Machine-learning estimates for known or invented materials (not calculations).

Nb$_{4}$O$_{5}$ (101) (P4$_{2}$/nmc)/CaSO$_{4}$ (100) (Cmcm) stack
functional: ML-r²SCAN+rVV10
remark: this method failed a lab check
work of interfacial separation: 0.80 J m⁻²

PdTe$_{2}$ (0001) (P-3m1)/KLuS$_{2}$ (10-14) (R-3m) stack
functional: ML-r²SCAN+rVV10
remark: this method failed a lab check
work of interfacial separation: 0.39 J m⁻²

Cmc21 MoP2(021) on Fm-3m BaSe(100)
functional: ML-r²SCAN+rVV10
remark: this method failed a lab check
work of interfacial separation: 0.64 J m⁻²

Im-3m W(110) on I4/mmm Ba2PbO4(001)
functional: ML-r²SCAN+rVV10
remark: this method failed a lab check
work of interfacial separation: 2.45 J m⁻²

Nb$_{3}$S$_{4}$ (11-20) (P6$_{3}$/m)/W (110) (Pm-3n) stack
functional: ML-r²SCAN+rVV10
remark: this method failed a lab check
work of interfacial separation: 2.74 J m⁻²

V$_{3}$Sn (100) (Pm-3n)/LaCuO$_{3}$ (01-12) (R-3c) stack
functional: ML-r²SCAN+rVV10
remark: this method failed a lab check
work of interfacial separation: 6.45 J m⁻²

Pm-3m Sr3SnO(100) on Pmc21 AlInN2(010) [wurtzite (10-10)]
functional: ML-r²SCAN+rVV10
remark: this method failed a lab check
work of interfacial separation: 1.86 J m⁻²

TbHg (111) (Pm-3m)/ZrSi$_{2}$ (021) (Cmcm) stack
functional: ML-r²SCAN+rVV10
remark: this method failed a lab check
work of interfacial separation: 2.53 J m⁻²

Bi$_{2}$Te$_{2}$Se (0001) (R-3m)/InGaSb$_{2}$ (100) (P-4m2) [zincblende (110)] stack
functional: ML-r²SCAN+rVV10
remark: this method failed a lab check
work of interfacial separation: 0.25 J m⁻²

CoSi$_{2}$ (110) (Fm-3m)/ScPtSb (100) (F-43m) stack, lattice match 2
functional: ML-r²SCAN+rVV10
remark: this method failed a lab check
work of interfacial separation: 2.17 J m⁻²

YSi$_{2}$ (001) (I4$_{1}$/amd)/BaSnO$_{3}$ (100) (Pm-3m) stack
functional: ML-r²SCAN+rVV10
remark: this method failed a lab check
work of interfacial separation: 2.15 J m⁻²

Ir$_{3}$Si$_{4}$ (100) (Pnma)/LuRh$_{2}$ (110) (Fd-3m) stack
functional: ML-r²SCAN+rVV10
remark: this method failed a lab check
work of interfacial separation: 4.33 J m⁻²

BaMoO$_{3}$ (111) (Pm-3m)/Gd$_{2}$BiO$_{2}$ (101) (I4/mmm) stack
functional: ML-r²SCAN+rVV10
remark: this method failed a lab check
work of interfacial separation: 2.06 J m⁻²

ScAl$_{3}$N$_{4}$ (010) (Cm) [wurtzite (11-20)]/HfS$_{2}$ (0001) (P-3m1) stack
functional: ML-r²SCAN+rVV10
remark: this method failed a lab check
work of interfacial separation: 0.42 J m⁻²

NiTe$_{2}$ (0001) (P-3m1)/Cu (111) (Fm-3m) stack, lattice match 4
functional: ML-r²SCAN+rVV10
remark: this method failed a lab check
work of interfacial separation: 1.63 J m⁻²

R-3 La4Ti3O12(10-14) on Fm-3m HfO2(111), fit 2
functional: ML-r²SCAN+rVV10
remark: this method failed a lab check
work of interfacial separation: 1.55 J m⁻²

Pd$_{2}$B (110) (Pnnm)/BeS (110) (F-43m) stack
functional: ML-r²SCAN+rVV10
remark: this method failed a lab check
work of interfacial separation: 0.80 J m⁻²

CaCN$_{2}$ (01-12) (R-3m)/YbHg (100) (Pm-3m) stack
functional: ML-r²SCAN+rVV10
remark: this method failed a lab check
work of interfacial separation: 1.03 J m⁻²

Si (110) (Fd-3m)/SrZnO$_{2}$ (001) (Pnma) stack
functional: ML-r²SCAN+rVV10
remark: this method failed a lab check
work of interfacial separation: 2.08 J m⁻²

ZrO2(110) [Fm-3m]/Ag2BaSnSe4(001) [I222]
functional: ML-r²SCAN+rVV10
remark: this method failed a lab check
work of interfacial separation: 0.66 J m⁻²

SnO$_{2}$ (100) (P4$_{2}$/mnm)/PdS (001) (P4$_{2}$/m) stack
functional: ML-r²SCAN+rVV10
remark: this method failed a lab check
work of interfacial separation: 0.71 J m⁻²

HfC (100) (Fm-3m)/CdZnTe$_{2}$ (001) (P-4m2) [zincblende (100)] stack
functional: ML-r²SCAN+rVV10
remark: this method failed a lab check
work of interfacial separation: 0.83 J m⁻²

Pnma Rb2ZnCl4(001) on P4mm PbTiO3(100)
functional: ML-r²SCAN+rVV10
remark: this method failed a lab check
work of interfacial separation: 0.51 J m⁻²

R-3m B(01-12) on P4/nmm PrOCl(001)
functional: ML-r²SCAN+rVV10
remark: this method failed a lab check
work of interfacial separation: 0.73 J m⁻²

R-3c Ni3C(01-12) on Pnnm FeSe2(010)
functional: ML-r²SCAN+rVV10
remark: this method failed a lab check
work of interfacial separation: 2.44 J m⁻²

Cu (111) (Fm-3m)/FeGa$_{3}$ (111) (P4$_{2}$/mnm) stack
functional: ML-r²SCAN+rVV10
remark: this method failed a lab check
work of interfacial separation: 2.66 J m⁻²

P63/mmc Pt2B(0001) on Cmcm InVO4(001)
functional: ML-r²SCAN+rVV10
remark: this method failed a lab check
work of interfacial separation: 1.54 J m⁻²

Bi$_{2}$O$_{2}$S (021) (Pnnm)/Ti$_{3}$B$_{4}$ (001) (Immm) stack
functional: ML-r²SCAN+rVV10
remark: this method failed a lab check
work of interfacial separation: 2.58 J m⁻²

LaCd (111) (Pm-3m)/RuAl (100) (Pm-3m) stack, lattice match 2
functional: ML-r²SCAN+rVV10
remark: this method failed a lab check
work of interfacial separation: 4.09 J m⁻²

BiPO$_{4}$ (10-10) (P3$_{1}$21)/SrSb$_{2}$O$_{6}$ (10-11) (P-31m) stack
functional: ML-r²SCAN+rVV10
remark: this method failed a lab check
work of interfacial separation: 0.87 J m⁻²

Cu$_{2}$CdSiTe$_{4}$ (001) (I-42m)/TiW (100) (Fd-3m) [bcc (100)] stack
functional: ML-r²SCAN+rVV10
remark: this method failed a lab check
work of interfacial separation: 2.68 J m⁻²

CrSBr (001) (Pmmn)/MnSb (10-10) (P6$_{3}$/mmc) stack
functional: ML-r²SCAN+rVV10
remark: this method failed a lab check
work of interfacial separation: 0.22 J m⁻²